To the reader: each result here is what a machine-learned model estimates the named functional would give, not a calculation or measurement. Some random noise has been added.

If ML-predicted HSE06 hybrid DFT is used for a vacant site bordered by two Ga in substitutional positions in diamond cubic silicon (Fd-3m) after capturing interstitial lithium, the resulting neutral-interstitial binding energy is about 1.6 eV.
This section concerns a lanthanum-for-silicon substitution paired with gold at an interstitial site (La_Si–Au_i) in zinc-blende Si0.5Ge0.5 (F-43m, No. 216, ordered alloy), whose binding energy E_b (neutral pair from neutral constituents, positive = bound) in ML-predicted HSE06 hybrid DFT is 2.06 eV.
If you need the pair binding energy (positive means attraction) for neutral pair from neutral constituents for the nitrogen-hafnium pair (N_Ge–Hf_i) in diamond-cubic germanium (Fd-3m), ML-predicted HSE06 hybrid DFT gives 2.6 eV.
Estimated association energy (neutral pair from neutral constituents, positive if bound) for a pair made of an interstitial N atom and an interstitial S atom (N_i–S_i) in zinc blende Si0.5Ge0.5 (alloy in an ordered configuration) (ML-predicted HSE06 hybrid DFT): about 0.9 eV.
ML-predicted HSE06 hybrid DFT binding energy of the added interstitial for the complex formed when interstitial zinc joins a vacant site bordered by four N in substitutional positions in diamond-cubic Ge (Fd-3m, No. 227) (remark: all defects neutral): 2.2 eV.
For a system consisting of the H interstitial complexed with a Mn-for-Si substitution (H_{i}–Mn_{Si}) in zinc-blende SiGe (F-43m, #216, ordered alloy phase), the ML-predicted HSE06 hybrid DFT binding energy (neutral defects, positive means attraction) is about 2.2 eV.
For reference, the ML-predicted HSE06 hybrid DFT binding energy of the added interstitial for the vanadium interstitial attached to a vacancy decorated with two N on adjacent substitutional sites in α-germanium (remark: all defects neutral) is 4.2 eV.
[ML-predicted HSE06 hybrid DFT] The full dissociation energy (cost of separating the cluster into a vacancy and individual dopants, all neutral) for the dopant-decorated vacancy InBe3V in diamond-cubic Ge (Fd3̄m) is 2.37 eV.
Going by ML-predicted HSE06 hybrid DFT, the binding energy of the added interstitial for diamond cubic Si (Fd-3m) containing chromium at an interstitial site attached to a cluster of one B substituted next to a vacancy (remark: all defects neutral) should be about 3.83 eV.
Within the ML-predicted HSE06 hybrid DFT approximation, the pair binding energy for neutral defects (isolated defects minus complex) for the ruthenium-ruthenium pair (Ru_Si–Ru_i) in silicon takes the value about 1.27 eV.
